# Neural-network predictions for materials that may not exist (not simulated directly)

We ran ML-r2SCAN on TiTa11Ge24 (C222) and found that its predicted band gap is 0.00 eV.

We ran ML-r2SCAN on a V_S^{×} center in YPdS (P2_13, No. 198) (S-rich conditions) and found that its formation energy is 3.42 eV.

We ran an ML model of a dielectric-dependent hybrid with spin–orbit coupling on SrZr0.5Ti0.5O3/CaSnO3 grown on KTaO3(001) (remark: this method failed a lab check) and found that its hole barrier from the first layer into the second is 0.58 eV.

We ran ML-r2SCAN on Ni4SrGe6 (I-42m, No. 121) and found that its predicted band gap is 0.00 eV.

When C12H12CoS (C2, No. 5) is calculated with ML-r2SCAN+rVV10, the shear modulus is 5.7 GPa.

We ran an ML model of the study of adsorption in HSE06 (starting from r2SCAN's structures) on the (110) surface of BeGeAs2 (I-42d, No. 122) and found that its adsorption energy of CO by HSE06 is -0.64 eV.

We ran ML-r2SCAN on Au2Ag3Mg3Ca4 (P312, No. 149) and found that its predicted band gap is 0.00 eV.

When the (012) surface of K2Pt(CN)4I2 (P21/c) is calculated with ML-r2SCAN, the ionization potential is 6.59 eV.